Estimated by a model fitted to DFT

P6222 NbGe2(10-10)/Fm-3m Cu(111) stack | ML-predicted r2SCAN+rVV10 | work of separation W_sep 2.6 J/m²
I4/mmm TiAl3(001)/Pnma NdGaO3(001) stack | ML-predicted r2SCAN+rVV10 (remark: this method failed a lab check: work of separation) | work of separation W_sep 2.2 J/m²
Pm-3m MgAg(111)/P42/mnm SnO2(100) stack | ML-predicted r2SCAN+rVV10 (remark: this method failed a lab check: work of separation) | work of separation W_sep 2.1 J/m²
Pm-3m FeRh(110)/P-3m1 MgO2H2(0001) stack | ML-predicted r2SCAN+rVV10 (remark: this method failed a lab check: work of separation) | work of separation W_sep 0.3 J/m²
C49-type TiSi2(001) covered by Hf(0001) | ML-predicted r2SCAN+rVV10 (remark: this method has passed no lab check, and failed one on pairs that react) | work of separation W_sep 4.1 J/m²
P4/mmm CuAu(001)/Pnma Cr3C2(100) stack | ML-predicted r2SCAN+rVV10 | work of separation W_sep 4.1 J/m²
P6/mmm LaZn5(11-21) on I41/amd Sn(100) | ML-predicted r2SCAN+rVV10 | work of separation W_sep 1.7 J/m²
Pm-3m HoHg(110)/Fm-3m HgPo(100) stack | ML-predicted r2SCAN+rVV10 | work of separation W_sep 1.8 J/m²
Fm-3m Cu(111)/R-3m SrCN2(01-12) stack | ML-predicted r2SCAN+rVV10 (remark: this method failed a lab check: work of separation) | work of separation W_sep 0.9 J/m²
Pnma TiSi(110)/I4/mmm Y2BiO2(101) stack | ML-predicted r2SCAN+rVV10 | work of separation W_sep 1.4 J/m²
Pm-3m LaB6(111)/P63/mmc Cr2AlC(0001) stack | ML-predicted r2SCAN+rVV10 | work of separation W_sep 4.3 J/m²
Fm-3m Cu(110) on Pnnm FeSe2(001) | ML-predicted r2SCAN+rVV10 (remark: this method failed a lab check: work of separation) | work of separation W_sep 1.9 J/m²
Fm-3m TbAs(100)/Pm-3m LaCd(100) stack | ML-predicted r2SCAN+rVV10 | work of separation W_sep 1.8 J/m²
Pm-3m Ti3AlC(110) on Fm-3m TiN(100) | ML-predicted r2SCAN+rVV10 | work of separation W_sep 3.6 J/m²
P63/mmc Ti2AlC(0001)/Fm-3m ScSe(100) stack | ML-predicted r2SCAN+rVV10 | work of separation W_sep 2.5 J/m²
Pm-3n Cr3Si(100)/P4mm BaTiO3(100) stack | ML-predicted r2SCAN+rVV10 (remark: this method failed a lab check: work of separation) | work of separation W_sep 2.3 J/m²
F-43m InSb(110)/R-3c LaAlO3(11-20) stack | ML-predicted r2SCAN+rVV10 | work of separation W_sep 0.6 J/m²
I-43d Y2C3(110) on P4/nmm LaCuOSe(102) | ML-predicted r2SCAN+rVV10 (remark: this method failed a lab check: work of separation) | work of separation W_sep 1.5 J/m²
P4/mmm FeNi(100)/P63mc AlN(10-10) stack | ML-predicted r2SCAN+rVV10 (remark: this method failed a lab check: work of separation) | work of separation W_sep 2.2 J/m²
I4/mmm WSi2(101)/C2/c Ba2ZnO3(001) stack | ML-predicted r2SCAN+rVV10 (remark: this method failed a lab check: work of separation) | work of separation W_sep 1.3 J/m²
I4/mmm MoSi2(001) on Fd-3m LuRh2(100) | ML-predicted r2SCAN+rVV10 | work of separation W_sep 4.2 J/m²
Pm-3m VIr3(111)/P-3m1 HfTe2(0001) stack | ML-predicted r2SCAN+rVV10 | work of separation W_sep 1.1 J/m²
Pa-3 RuSe2(100)/P21/c NdSe2(100) stack | ML-predicted r2SCAN+rVV10 | work of separation W_sep 1.1 J/m²
P63/mmc Tm(0001) on Cmcm Pd3Te2(110) | ML-predicted r2SCAN+rVV10 | work of separation W_sep 3.5 J/m²